AlAsO4 (aluminum arsenate) in C2221, O vacancy diffusion, ion charge: -2, path: the easiest | ML-r2SCAN on a learned potential's paths | E_m: 1.0 eV
Li2ZrGeSe4 in P2/m | ML-r2SCAN+rVV10 (remark: without LO-TO splitting) | top zone-centre optical mode: 288 cm⁻¹